Estimates for ideal, clean interfaces

At the ML-predicted r2SCAN+rVV10 level, the SiO2(001) (α-cristobalite structure)–Zr(0001) interface (remark: this method failed a lab check: a work of adhesion's change between two substrates) shows an interface separation energy of 3.17 J/m^2. According to ML-predicted r2SCAN+rVV10, P63/mmc Zr(10-10) on P4/mcc TaTe4(100) has a work of separation per unit area of 2.32 J/m^2. According to ML-predicted r2SCAN+rVV10, the C15 PrPt2(110)/tetragonal Zr3Te(110) interface has a work of separation per unit area of 4.17 J/m^2. At the ML-predicted r2SCAN+rVV10 level, the NiAs-type RhTe(10-11)/hexagonal PbI2(0001) interface (remark: this method failed a lab check: work of separation) shows a work of separation per unit area of 0.29 J/m^2. At the ML-predicted r2SCAN+rVV10 level, the face-centered cubic Al(111)/tetragonal Ta3B2(110) interface shows a work of separation per unit area of 4.18 J/m^2. At the ML-predicted r2SCAN+rVV10 level, the palmierite-type Ba3V2O8(01-12)/orthorhombic Na2PtO2(010) interface shows a work of separation per unit area of 0.69 J/m^2. According to ML-predicted r2SCAN+rVV10, R-3m RbErS2(10-14) on R-3 BaSnF6(01-12) has a work of separation per unit area of 0.74 J/m^2. At the ML-predicted r2SCAN+rVV10 level, Fm-3m HfN(100) on P4/nmm Ba2OTe(001) (remark: this method failed a lab check: work of separation) shows a work of separation per unit area of 0.61 J/m^2. According to ML-predicted r2SCAN+rVV10, P6/mmm HfB2(0001) on Fm-3m Rh2P(111) has a work of separation per unit area of 4.24 J/m^2. At the ML-predicted r2SCAN+rVV10 level, the monoclinic As2Te3(100)/trigonal SnSe2(0001) interface shows a work of separation per unit area of 0.22 J/m^2. According to ML-predicted r2SCAN+rVV10, the CaTiO3(001) (orthorhombic perovskite type)–Pb(001) interface (remark: this method failed a lab check: a work of adhesion's change between two substrates) has an interface separation energy of 0.4 J/m^2. At the ML-predicted r2SCAN+rVV10 level, the orthorhombic LaScO3(001)/cubic ZnSe(110) interface shows a work of separation per unit area of 1.07 J/m^2. At the ML-predicted r2SCAN+rVV10 level, P21/c LaTaO4(001) on P-43m Cu3TaS4(110) shows a work of separation per unit area of 1 J/m^2. At the ML-predicted r2SCAN+rVV10 level, the tetragonal Ba2Nb5O9(001)/hexagonal perovskite Ba5Ta4O15(0001) interface (remark: this method failed a lab check: work of separation) shows a work of separation per unit area of 1.03 J/m^2. According to ML-predicted r2SCAN+rVV10, the antifluorite Rh2P(110)/tetragonal Zr3Te(100) interface has a work of separation per unit area of 3.14 J/m^2. According to ML-predicted r2SCAN+rVV10, P63/mmc Mg(10-10) on R-3m KHoS2(0001) (remark: this method failed a lab check: work of separation) has a work of separation per unit area of 0.2 J/m^2. According to ML-predicted r2SCAN+rVV10, the TiAl-terminated Ti3AlC(111) (antiperovskite type)–Fe(110) interface (remark: this method has passed no lab check, and failed one on pairs that react) has an interface separation energy of 4.76 J/m^2. At the ML-predicted r2SCAN+rVV10 level, P63mc MoN(11-20) on P-3m1 TiS2(0001) (remark: this method failed a lab check: work of separation) shows a work of separation per unit area of 1.56 J/m^2. According to ML-predicted r2SCAN+rVV10, the tetragonal CuInS2(110)/tetragonal MgF2(100) interface has a work of separation per unit area of 0.25 J/m^2. According to ML-predicted r2SCAN+rVV10, Sc(0001) on CoSi(001) (FeSi structure) (remark: this method has passed no lab check, and failed one on pairs that react) has an interface separation energy of 3.93 J/m^2. At the ML-predicted r2SCAN+rVV10 level, the MgTiO3(10−14) (ilmenite type)–Ca(111) interface (remark: this method failed a lab check: a work of adhesion's change between two substrates) shows an interface separation energy of 1.32 J/m^2. At the ML-predicted r2SCAN+rVV10 level, Fm-3m Co(111) on C2/m Nb6C5(11-1) shows a work of separation per unit area of 3.51 J/m^2. At the ML-predicted r2SCAN+rVV10 level, the monoclinic HfSe3(10-1)/rhombohedral SrUO4(01-12) interface shows a work of separation per unit area of 0.61 J/m^2. At the ML-predicted r2SCAN+rVV10 level, Fm-3m ErSb(100) on Pm-3m RbGeI3(100) (remark: this method failed a lab check: work of separation) shows a work of separation per unit area of 0.51 J/m^2. At the ML-predicted r2SCAN+rVV10 level, the monoclinic Ni3Sn4(001)/NaCl-type NaI(100) interface (remark: this method failed a lab check: work of separation) shows a work of separation per unit area of 0.34 J/m^2. According to ML-predicted r2SCAN+rVV10, the cubic NiAl(110)/β-Mn-type Mo3Al2C(110) interface has a work of separation per unit area of 3.41 J/m^2. According to ML-predicted r2SCAN+rVV10, the B2 PrHg(111)/body-centered cubic Ta(100) interface has a work of separation per unit area of 2.56 J/m^2. According to ML-predicted r2SCAN+rVV10, the rhombohedral YI3(0001)/rhombohedral RbNdO2(0001) interface has a work of separation per unit area of 0.24 J/m^2. According to ML-predicted r2SCAN+rVV10, the trigonal Ti6O(0001)/orthorhombic GeF2(101) interface (remark: this method failed a lab check: work of separation) has a work of separation per unit area of 3.36 J/m^2. At the ML-predicted r2SCAN+rVV10 level, the cubic SrHg(100)/tetragonal V8N(100) interface shows a work of separation per unit area of 2.58 J/m^2. According to ML-predicted r2SCAN+rVV10, the face-centered cubic Pd(100)/cubic GeTe(111) interface (remark: this method failed a lab check: work of separation) has a work of separation per unit area of 2.51 J/m^2. According to ML-predicted r2SCAN+rVV10, the bct In(101)/hexagonal LaZn5(11-21) interface has a work of separation per unit area of 1.68 J/m^2.